Estimated by a model fitted to DFT

formula; theory; remark; work of separation per unit area [J m⁻²]
orthorhombic GeSe(100)/orthorhombic K₂PtS₂(001); estimated r2SCAN+rVV10; -; 0.34
cubic MgPd(100)/tetragonal Fe₂B(001); estimated r2SCAN+rVV10; -; 3.25
cubic ZrB₁₂(100)/tetragonal SmSF(001); estimated r2SCAN+rVV10; this method failed a lab check: work of separation; 1.52
F-43m CdTe(110) on C2/c SrAl4O7(001); estimated r2SCAN+rVV10; -; 0.94
rhombohedral Bi₃Se₄(0001)/tetragonal La₂BiO₂(101); estimated r2SCAN+rVV10; -; 1.36
cubic BaNbO₃(110)/monoclinic Nb₂Se(100); estimated r2SCAN+rVV10; -; 1.21
cubic ZrRu(111)/rhombohedral SmSI(0001); estimated r2SCAN+rVV10; this method failed a lab check: work of separation; 1.25
tetragonal TaAs(001)/tetragonal Nb₅Si₃(110); estimated r2SCAN+rVV10; -; 5.3
orthorhombic AuSn₄(010)/orthorhombic FeP₂(101); estimated r2SCAN+rVV10; this method failed a lab check: work of separation; 1.65
Cmcm Hf3AlN(001) on P6/mmm LaCu2(10-11); estimated r2SCAN+rVV10; -; 2.55
hexagonal PtSb(101̄1)/orthorhombic Zr₃AlN(001); estimated r2SCAN+rVV10; -; 3.64
hexagonal ZrB₂(0001)/cubic Al(110); estimated r2SCAN+rVV10; -; 3.65